Predictions of a model fitted to DFT for known or invented materials (not first-principles results):

Calculations on triclinic Ba5Hg6As3Se4F5 (P-1) with ML-r²SCAN yield an α_el of 70 Å³ per formula unit.